ML estimates for materials that may not exist (not first-principles results):

With ML-r²SCAN, we obtain for Ba1 Ga6 N4 O4 (No. 15) (temperature: 300) a mean lattice thermal conductivity with one isotope of each element at 300 K by the Boltzmann equation in r2SCAN of 4.8 W/(m K).